This document contains no calculations or measurements, only machine-learned estimates of what each named method would give. Some random noise has been added.

The entry for the In-on-Si substitution paired with an extra O atom between lattice sites at nearest-neighbour distance in SiGe (remark: all defects neutral) records the surrogate HSE06 pair binding energy as 0.20 eV.
If surrogate HSE06 is used for substitutional Mn paired with the W interstitial at nearest-neighbour distance in Si (Fd-3m), the resulting binding energy (separated minus paired, all defects neutral) is 2.53 eV.
Our surrogate r2SCAN+rVV10 estimate of the film-substrate work of separation (including relaxation, with the impurity remaining on the surface where it is more stable) for the interface between Y(0001) and Ta2C(01-11) (anti-CdI2 structure) containing Al at 5.7 atoms per nm² (remark: this method has passed no lab check, and failed one on pairs that react) is about 3.4 J/m².
With the surrogate HSE06 functional, the incremental interstitial binding energy for a dopant-vacancy complex of composition MgV in germanium after capturing an extra Cr atom between lattice sites (remark: all defects neutral) works out to 2.26 eV.
As for the 1NN complex of one Au atom in an interstitial position with the Mg-on-Ge substitution in germanium (remark: all defects neutral), the pair binding energy with surrogate HSE06 comes out at about 2.4 eV.
Modelling bulk hexagonal BN containing the Zr_B substitutional defect and a single Cr atom replacing B as nearest neighbours with surrogate HSE06, one finds that the binding energy (cost of moving the two defects far apart, all species neutral) is about 1.13 eV.
Surrogate r2SCAN puts the segregation energy (minimum dopant energy over interface sites minus its energy within the semiconductor) for one As atom in place of a host Si atom at the plane of contact between Rh (fcc) and Si(111) (remark: an idealized interface) at -0.6 eV.
Result for the first-neighbour pair formed by the Ga_B substitutional defect and vanadium at an interstitial site in cubic BN, surrogate HSE06 level, pairing energy (isolated neutral defects minus neutral pair, positive if bound): 1.0 eV.
In this work, the work of adhesion (energy per area to part the interface into relaxed surfaces, leaving the impurity where the energy is lower) for In(101) deposited over 0.92 ML of S on YF3(111) (β-YF3 structure) (remark: this method failed a lab check: a work of adhesion's change between two substrates) at the surrogate r2SCAN+rVV10 level is about 0.6 J/m².
The value we adopt for the surrogate r2SCAN segregation energy (energy change on moving the dopant from inside the semiconductor to its most stable interface site) of the S interstitial located at the Si(110)/Pt2Sn3 (relaxed from COD 1522860) boundary (remark: an idealized interface) is -3.5 eV.
Density functional theory with surrogate HSE06 puts the defect-defect binding energy for bulk hexagonal BN with the Fe_i defect sitting right next to Bi occupying one N site (remark: all defects neutral) at about 1.3 eV.
If you need the binding energy (cost of moving the two defects far apart, all species neutral) for monolayer MoSe2 with a single Cl adatom sitting right next to one Au atom in place of a host Mo atom, surrogate HSE06 gives 1.2 eV.
If surrogate HSE06 is used for germanium containing an interstitial C atom attached to a monovacancy with one P substituted in its first shell, the resulting neutral-interstitial binding energy is 3.5 eV.
According to surrogate r2SCAN, the segregation energy per dopant atom for a substitutional S atom at the interface of Ge(110) with an overlayer of TaC (rock salt) (remark: an idealized interface) equals -3.5 eV.
This section concerns a single W interstitial as a nearest neighbour of F occupying one As site in zinc-blende BAs, whose association energy (energy released on pairing, with all species neutral) in surrogate HSE06 is about 2.39 eV.
Surrogate HSE06 puts the pair binding energy (neutral charge states, negative if unbound) for Co occupying one Ge site next to the Co_Ge substitutional defect in SiGe at 0.4 eV.
The surrogate HSE06 prediction for the binding energy of the added interstitial of the complex formed when Cr at an interstitial site joins the vacancy-centred As4V cluster in silicon (remark: all defects neutral) is 1.3 eV.
